Surrogate-model predictions for known or invented materials (not first-principles results)

InSe monolayer contacted by CoSi2(110) was studied in ML-r2SCAN+rVV10 with HSE06 band edges (remark: this method failed a lab check), where its Schottky barrier height for electrons equals 0.51 eV. Within ML-r2SCAN+rVV10 with HSE06 band edges, monolayer WSi2N4 on IrO2(110) (remark: this method failed a lab check) is found to have a Schottky barrier height for electrons of 2.16 eV. monolayer TiS3 on V(110) was studied in ML-r2SCAN+rVV10 with HSE06 band edges (remark: this method failed a lab check), where its Schottky barrier height for electrons equals -0.05 eV. Within ML-r2SCAN+rVV10 with HSE06 band edges, GaTe monolayer contacted by As(01-12) (remark: this method failed a lab check) is found to have a Schottky barrier height for electrons of 0.82 eV. Within ML-r2SCAN+rVV10 with HSE06 band edges, GaS monolayer contacted by HfN(100) (remark: this method failed a lab check) is found to have a Schottky barrier height for electrons of 0.57 eV. Within ML-r2SCAN+rVV10 with HSE06 band edges, GaSe monolayer contacted by Ta2Se (remark: this method failed a lab check) is found to have a Schottky barrier height for electrons of 0.50 eV. Within ML-r2SCAN+rVV10 with HSE06 band edges, α-In2Se3 monolayer (tetrahedral In down) contacted by Mg(0001) (remark: this method failed a lab check) is found to have a Schottky barrier height for electrons of 0.07 eV. Within ML-r2SCAN+rVV10 with HSE06 band edges, monolayer α-In2Se3 (tetrahedral In down) on Ru(10-11) (remark: this method failed a lab check) is found to have a Schottky barrier height for electrons of 0.25 eV. PtTe2 monolayer contacted by Au(111) was studied in ML-r2SCAN+rVV10 with HSE06 band edges (remark: this method failed a lab check), where its Schottky barrier height for electrons equals 0.74 eV. BiOCl monolayer contacted by graphite was studied in ML-r2SCAN+rVV10 with HSE06 band edges (remark: this method failed a lab check), where its Schottky barrier height for electrons equals -0.01 eV. Within ML-r2SCAN+rVV10 with HSE06 band edges, monolayer MoSi2N4 on Sb(0001) (remark: this method failed a lab check) is found to have a Schottky barrier height for electrons of 0.59 eV. MoSe2 monolayer contacted by Tl(0001) was studied in ML-r2SCAN+rVV10 with HSE06 band edges (remark: this method failed a lab check), where its Schottky barrier height for electrons equals 0.36 eV. α-In2Se3 monolayer (octahedral In down) contacted by NbC(100) was studied in ML-r2SCAN+rVV10 with HSE06 band edges (remark: this method failed a lab check), where its Schottky barrier height for electrons equals -0.53 eV. monolayer PdSe2 on Al(100) was studied in ML-r2SCAN+rVV10 with HSE06 band edges (remark: this method failed a lab check), where its Schottky barrier height for electrons equals 1.07 eV. SnS2 monolayer contacted by Re(10-10) was studied in ML-r2SCAN+rVV10 with HSE06 band edges (remark: this method failed a lab check), where its Schottky barrier height for electrons equals 0.87 eV. monolayer WS2 on TiS2 was studied in ML-r2SCAN+rVV10 with HSE06 band edges (remark: this method failed a lab check), where its Schottky barrier height for electrons equals 1.90 eV. Within ML-r2SCAN+rVV10 with HSE06 band edges, PtSe2 monolayer contacted by PtTe (remark: this method failed a lab check) is found to have a Schottky barrier height for electrons of 0.84 eV. MoSSe monolayer (S side down) contacted by Ru(10-10) was studied in ML-r2SCAN+rVV10 with HSE06 band edges (remark: this method failed a lab check), where its Schottky barrier height for electrons equals 0.71 eV. ZrS3 monolayer contacted by TaN(110) was studied in ML-r2SCAN+rVV10 with HSE06 band edges (remark: this method failed a lab check), where its Schottky barrier height for electrons equals -0.07 eV. Within ML-r2SCAN+rVV10 with HSE06 band edges, monolayer Bi2Se3 on Ti(0001) (remark: this method failed a lab check) is found to have a Schottky barrier height for electrons of -0.41 eV. Within ML-r2SCAN+rVV10 with HSE06 band edges, h-BN monolayer contacted by PtTe2 (remark: this method failed a lab check) is found to have a Schottky barrier height for electrons of 3.18 eV. Within ML-r2SCAN+rVV10 with HSE06 band edges, Bi2Te3 monolayer contacted by Pb(111) (remark: this method failed a lab check) is found to have a Schottky barrier height for electrons of -0.76 eV. Within ML-r2SCAN+rVV10 with HSE06 band edges, monolayer ZrS3 on AuIn2(111) (remark: this method failed a lab check) is found to have a Schottky barrier height for electrons of 0.10 eV. monolayer BiOBr on IrTe2 was studied in ML-r2SCAN+rVV10 with HSE06 band edges (remark: this method failed a lab check), where its Schottky barrier height for electrons equals 0.17 eV. HfSe2 monolayer contacted by Pd(100) was studied in ML-r2SCAN+rVV10 with HSE06 band edges (remark: this method failed a lab check), where its Schottky barrier height for electrons equals 0.39 eV. Within ML-r2SCAN+rVV10 with HSE06 band edges, ZrSe3 monolayer contacted by VN(100) (remark: this method failed a lab check) is found to have a Schottky barrier height for electrons of 0.36 eV. Within ML-r2SCAN+rVV10 with HSE06 band edges, WSe2 monolayer contacted by Ga(010) (remark: this method failed a lab check) is found to have a Schottky barrier height for electrons of 0.83 eV. SnSe monolayer contacted by CoSi2(111) was studied in ML-r2SCAN+rVV10 with HSE06 band edges (remark: this method failed a lab check), where its Schottky barrier height for electrons equals 1.02 eV. Within ML-r2SCAN+rVV10 with HSE06 band edges, α-In2Se3 monolayer (tetrahedral In down) contacted by Fe(110) (remark: this method failed a lab check) is found to have a Schottky barrier height for electrons of 0.36 eV. BiOCl monolayer contacted by CoSi2(110) was studied in ML-r2SCAN+rVV10 with HSE06 band edges (remark: this method failed a lab check), where its Schottky barrier height for electrons equals -0.02 eV. PtS2 monolayer contacted by Ti(0001) was studied in ML-r2SCAN+rVV10 with HSE06 band edges (remark: this method failed a lab check), where its Schottky barrier height for electrons equals 1.95 eV. α-In2Se3 monolayer (tetrahedral In down) contacted by Hf(0001) was studied in ML-r2SCAN+rVV10 with HSE06 band edges (remark: this method failed a lab check), where its Schottky barrier height for electrons equals 0.55 eV.